# Predictions of a model fitted to DFT for possibly hypothetical materials (not calculations)

Calculations on Mg₇CrCu₇O₂₄ (P1̄, No. 2) with ML-r2SCAN+rVV10 yield a predicted energy gap of 0.04 eV.
Calculations on the junction between Si and Si₀.₂₁₈₇₅Ge₀.₇₅Sn₀.₀₃₁₂₅ (substrate: Si(001)) with ML-HSE06 + SOC (remark: this method failed a lab check) yield a hole barrier from Si into Si₀.₂₁₈₇₅Ge₀.₇₅Sn₀.₀₃₁₂₅ of -0.89 eV.
Calculations on Mg₂Zn₄MoSe₄S₃ (Pc, No. 7) with ML-r2SCAN+rVV10 yield an isotope-pure κph at T = 300 K, averaged over directions (BTE, r2SCAN) of 6.7 W/mK.
With ML-r2SCAN meta-GGA, we obtain for a (1 1 0)-oriented ZrNb₆Mo₂W surface (C2/m, No. 12) an E_ads of H₂O (r2SCAN) of -0.89 eV.